Neural-network predictions for known or invented materials (not calculations).

compound; space group; system; theory; surface energy σ [J/m^2]
TlBa6Lu2Nb3O18; I4/m; (310) surface plane; ML-r2SCAN; 1.18